Na₂F₅ [#2], neutral sodium vacancy, Na-rich limit / ML-r2SCAN meta-GGA / defect formation energy: 6.3 eV